Estimates for ideal, clean interfaces

* Pnnm Pd2B(010) on P-3m1 Sm2O2S(01-11): surrogate r2SCAN+rVV10 (remark: this method failed a lab check: work of separation) ideal work of separation 1 J/m^2
* I-42d AgGaS2(110) on Immm Sr2PdO3(001): surrogate r2SCAN+rVV10 ideal work of separation 0.7 J/m^2